Machine-learning estimates, not calculations

compound, space group, case, method, remark, result
wurtzite GaN, "P63mc, #186", "interstitial Cu (Cu_i) diffusion, q = +2", ML-estimated r2SCAN, -, migration barrier 0.82 eV
zinc-blende Si0.5Ge0.5, "F-43m, #216", "B_Si–S_Ge pair, an ordered alloy", ML-estimated HSE06, shallow levels aren't counted, (−/0) level's depth below the conduction band minimum 0.06 eV
Si-I, -, Ge_Si–Pt_Si pair, estimated HSE06, -, pairing energy for Ge_Si[0] + Pt_Si[0] → (Ge_Si–Pt_Si)[0] (positive if bound) 0.1 eV
baddeleyite (ZrO2), -, In_Zr–Si_Zr pair, ML-predicted HSE06, shallow levels aren't counted, (3−/2−) level relative to the valence band maximum 5.05 eV
B4 ZnO, -, Si_O–Fe_i pair, estimated HSE06, shallow levels aren't counted, (2+/3+) level's depth below the conduction band minimum 2.12 eV
alpha-Al2O3, R-3c, Fe on Al's site next to Mn on Al's site, surrogate HSE06, -, pairing energy for neutral defects (positive if bound) 0.34 eV
4H-SiC, -, Cl_C–N_C pair, ML-HSE06, -, pairing energy for Cl_C[3+] + N_C[+] → (Cl_C–N_C)[4+] (positive if bound) -1.28 eV
C-type Y2O3, -, Mo_Y–Nb_Y pair, ML-predicted HSE06, -, pairing energy for Mo_Y[2+] + Nb_Y[2+] → (Mo_Y–Nb_Y)[4+] (positive if bound) -0.65 eV
m-HfO2, -, Al_Hf–Na_i pair, estimated HSE06, -, pairing energy for neutral defects (positive if bound) 5.73 eV
argutite (GeO2), -, Li_Ge–Zn_Ge pair, ML-estimated HSE06, -, pairing energy for Li_Ge[0] + Zn_Ge[0] → (Li_Ge–Zn_Ge)[0] (positive if bound) 1.55 eV
zinc-blende GaAs, "F-43m, #216", Sc_Ga–As_i pair, ML-estimated HSE06, -, pairing energy for Sc_Ga[0] + As_i[0] → (Sc_Ga–As_i)[0] (positive if bound) 0.37 eV
2H-AlN, -, Nb_Al–Sr_Al pair, ML-estimated HSE06, shallow levels aren't counted, (0/+) level relative to the valence band maximum 3.56 eV
cuprite Cu2O, "Pn-3m, #224", "interstitial Br (Br_i) diffusion, q = +1", ML-predicted r2SCAN, -, migration barrier 0.69 eV
zinc-blende ZnS, "F-43m, #216", "interstitial F (F_i) diffusion, q = +1", estimated HSE06, -, migration barrier 1.7 eV
C-type Sc2O3, -, Sn_Sc–Zr_Sc pair, surrogate HSE06, shallow levels aren't counted, (0/2+) level relative to the valence band maximum 4.05 eV
MgO, "Fm-3m, #225", Cl_O–Li_Mg pair, ML-estimated HSE06, -, pairing energy for neutral defects (positive if bound) 7.17 eV